Surrogate-model predictions

{"formula": "platinum silicide (101) on top of zirconium disilicide (021)", "xc": "ML-r²SCAN+rVV10", "work of separation [J/m²]": 2.87}
{"formula": "Pbcn W2C(101) on R-3m PtTe(0001)", "xc": "ML-r²SCAN+rVV10", "work of separation [J/m²]": 2.28}
{"formula": "Pm-3m SrTl(111) on R-3c Zr3O(0001)", "xc": "ML-r²SCAN+rVV10", "work of separation [J/m²]": 2.33}
{"formula": "MgCu₂(100) on top of lanthanum bismuthide (100)", "xc": "ML-r²SCAN+rVV10", "work of separation [J/m²]": 1.79}
{"formula": "PtCoO₂(011̄2) on top of CsCuO(110)", "xc": "ML-r²SCAN+rVV10", "remark": "this method failed a lab check: work of separation", "work of separation [J/m²]": 0.63}
{"formula": "Fm-3m HoTe(100) on P63/mmc V2AlC(10-10)", "xc": "ML-r²SCAN+rVV10", "work of separation [J/m²]": 1.33}
{"formula": "hafnium(0001)/PdCoO₂(011̄2)", "xc": "ML-r²SCAN+rVV10", "remark": "this method has passed no lab check, and failed one on pairs that react", "work of separation [J/m²]": 4.26}
{"formula": "ScPd₃(100) on top of rubidium azide (001)", "xc": "ML-r²SCAN+rVV10", "remark": "this method failed a lab check: work of separation", "work of separation [J/m²]": 0.9}